Estimated by a model fitted to DFT

Formula; Theory; Remark; Result
Pb(001) bonded to MoB2(01−12) (rhombohedral MoB2 structure); ML-r²SCAN+rVV10; this method has passed no lab check, and failed one on pairs that react; work of separation (WoS) 1.9 J m⁻²
P63mc InN(10-10) on Fm-3m MgO(100); ML-r²SCAN+rVV10; -; work of interfacial separation 1.2 J m⁻²
Ce(001) bonded to WB(112) (α-MoB structure); ML-r²SCAN+rVV10; this method has passed no lab check, and failed one on pairs that react; work of separation (WoS) 3.6 J m⁻²
film of YF3(010) on BiSe2(100); ML-r²SCAN+rVV10; -; work of interfacial separation 0.2 J m⁻²
film of TiRe(100) on Tm(10-11); ML-r²SCAN+rVV10; -; work of interfacial separation 4 J m⁻²
film of RhTe(10-11) on NiS(02-21); ML-r²SCAN+rVV10; -; work of interfacial separation 1.6 J m⁻²
film of BaMg2Sb2(10-11) on SrMg2Bi2(10-11); ML-r²SCAN+rVV10; -; work of interfacial separation 1 J m⁻²
P6/mmm NbB2(10-11) on Cmce CoGe2(201); ML-r²SCAN+rVV10; -; work of interfacial separation 2.7 J m⁻²
film of BaMoO3(110) on Hf5Ge3(10-10); ML-r²SCAN+rVV10; -; work of interfacial separation 2.9 J m⁻²
film of Ni3N(0001) on Ta5N6(0001); ML-r²SCAN+rVV10; -; work of interfacial separation 3.4 J m⁻²
film of TaB(010) on SrF2(110); ML-r²SCAN+rVV10; this method failed a lab check: work of separation; work of interfacial separation 0.8 J m⁻²
Fm-3m CoSi2(110) on I-42m Ag2BaGeS4(110); ML-r²SCAN+rVV10; this method failed a lab check: work of separation; work of interfacial separation 1.4 J m⁻²
P4132 Ta3Al2C(100) on I4/mmm Sr4P2O(001); ML-r²SCAN+rVV10; this method failed a lab check: work of separation; work of interfacial separation 2 J m⁻²
film of Ti3Ge(110) on CoSi(110); ML-r²SCAN+rVV10; -; work of interfacial separation 3.1 J m⁻²
film of Ni3B(010) on SrCl2(111); ML-r²SCAN+rVV10; this method failed a lab check: work of separation; work of interfacial separation 1 J m⁻²
film of hexagonal La(0001) on BaSnF6(11-20); ML-r²SCAN+rVV10; this method failed a lab check: work of separation; work of interfacial separation 3.4 J m⁻²
film of AgScSe2(10-12) on SrH2(001); ML-r²SCAN+rVV10; -; work of interfacial separation 0.7 J m⁻²
film of Ti5Si4(001) on Pt3Si(110); ML-r²SCAN+rVV10; -; work of interfacial separation 4.3 J m⁻²
film of CaHCl(001) on RbF(100); ML-r²SCAN+rVV10; -; work of interfacial separation 0.2 J m⁻²
film of LaRh(010) on CeO2(111); ML-r²SCAN+rVV10; this method failed a lab check: work of separation; work of interfacial separation 1.6 J m⁻²
film of LiZn(100) on Ir2P(110); ML-r²SCAN+rVV10; -; work of interfacial separation 3 J m⁻²
I4/mcm W2B(211) on Fm-3m Au(100); ML-r²SCAN+rVV10; -; work of interfacial separation 3.3 J m⁻²
film of TiSi2(010) (Fddd) on Bi2GeTe4(0001); ML-r²SCAN+rVV10; this method failed a lab check: work of separation; work of interfacial separation 0.9 J m⁻²
film of TiIr3(110) on SrSn(111); ML-r²SCAN+rVV10; -; work of interfacial separation 3.1 J m⁻²